However they are worded, all statements below give machine-learned estimates of the named method's results, not calculations or measurements. Some random noise has been added.

What does estimated r2SCAN+rVV10 give for the interfacial work of separation of the Zn(0001)/Al-ended 211 MAX-type Ti2AlC(0001) junction incorporating a sheet density of 1.1e15 O atoms per cm² (remark: this method has passed no lab check, and failed one on pairs that react)? 0.29 J/m2.
Here the relaxed adhesion energy (work per area to split the interface, minimized over which surface keeps the impurity) for the interface between Ag(001) and Sr-ended SrHfO3(010) (orthorhombic perovskite structure) containing 1.1e15 B atoms per square centimetre (remark: not checked against measurements) is given by estimated r2SCAN as 1.0 J/m2.
For Cr(110) in contact with matlockite-type LaOBr(001) across an interface containing 0.69 ML of S (remark: not checked against measurements), the interfacial work of separation (both surfaces relaxed, impurity retained by the one that binds it more strongly) at the estimated r2SCAN level of theory is about 0.0 J/m2.
Applied to a layer of K(110) on a substrate of rock salt-type TiN(110) with 2.6 atoms/nm² of F sandwiched between them (remark: this method has passed no lab check, and failed one on pairs that react), estimated r2SCAN+rVV10 gives the work of separation as 1.2 J/m².
As for rock salt-type KBr(001) covered first with 0.50 ML of Al and then with Tl(0001) (remark: this method failed a lab check: a work of adhesion's change between two substrates), the film-substrate work of separation (including relaxation, with the impurity remaining on the surface where it is more stable) with estimated r2SCAN+rVV10 comes out at 0.3 J/m2.
Estimated r2SCAN work of adhesion (energy per area to part the interface into relaxed surfaces, leaving the impurity where the energy is lower) for Ru(0001) deposited over an amount of Si equivalent to 0.40 ML on TaN(10-10) (tungsten carbide structure) (remark: not checked against measurements): about 1.7 J/m2.
We report the estimated r2SCAN relaxed work of adhesion for Sn(100) on β-gallia-type Al2O3(100) with 7.2 C atoms per square nanometre trapped beneath the film (remark: not checked against measurements) as 0.01 J/m2.
For the Ru(0001)/tungsten carbide-type TaN(10-10) interface after the addition of an amount of Ti equivalent to 1/4 ML (remark: this method has passed no lab check, and failed one on pairs that react), the estimated r2SCAN+rVV10 interfacial work of separation is about 3.7 J/m2.
Q: What is the estimated r2SCAN work of separation (relaxed separated slabs minus the joined interface, per unit area, with the impurity on its preferred side) for the Cu(001)-on-MnP-type NiSi(011) interface carrying 1.1e15 B atoms per square centimetre (remark: not checked against measurements)? A: 2.37 J/m².
We report the estimated r2SCAN+rVV10 interfacial work of separation for the Sb(0001)/TaSi2(10-11) (C40 structure) interface with H impurities at 4.1e14 cm⁻² (remark: this method has passed no lab check, and failed one on pairs that react) as 0.8 J/m².
Q: What is the estimated r2SCAN relaxed film-substrate work of separation for the Au(111)-on-rhombohedral oxyfluoride-type YOF(0001) interface carrying Zr at a dose of 4.0e14 cm^-2 (remark: not checked against measurements)? A: 0.5 J/m².
This section concerns Ni(001) on SrO-ended cubic perovskite-type SrTiO3(001) with Ti at a coverage of 0.15 ML trapped beneath the film (remark: this method failed a lab check: a work of adhesion's change between two substrates), whose relaxed film-substrate work of separation in estimated r2SCAN+rVV10 is 1.8 J/m².
Q: What is the estimated r2SCAN+rVV10 relaxed separation energy per unit area for GeO2(110) (rutile structure) covered first with Cl at 7.0 atoms per nm² and then with Cr(110) (remark: this method failed a lab check: a work of adhesion's change between two substrates)? A: 0.49 J/m².
Question: For the Al(111)/Hf-ended HfB2(0001) (aluminium diboride structure) interface after the addition of 10.1 atoms/nm² of O (remark: this method has passed no lab check, and failed one on pairs that react), what is the relaxed work of separation in estimated r2SCAN+rVV10? Answer: about 0.8 J/m².
In this work, the work of separation (relaxed separated slabs minus the joined interface, per unit area, with the impurity on its preferred side) for a layer of Sc(0001) on a substrate of Si2N2O(110) (sinoite structure) with an amount of C equivalent to 1.40 ML sandwiched between them (remark: not checked against measurements) at the estimated r2SCAN level is 1.1 J/m2.
Going by estimated r2SCAN, the relaxed separation work for Pd(001) bonded to ZrO2(-111) (baddeleyite structure) with 5.6e14 atoms/cm² of H in between (remark: not checked against measurements) should be 0.7 J/m2.
Estimated r2SCAN | the interface between Au(001) and Sc2O3(110) (bixbyite structure) containing a sheet density of 5.9e14 H atoms per cm² (remark: not checked against measurements) | relaxed work of separation | 0.7 J/m2
Checked the estimated r2SCAN work of separation (relaxed separated slabs minus the joined interface, per unit area, with the impurity on its preferred side) for the interface between Ti(0001) and CaF2(111) (fluorite structure) containing an amount of Si equivalent to 0.83 ML (remark: not checked against measurements) and got 0.2 J/m2.
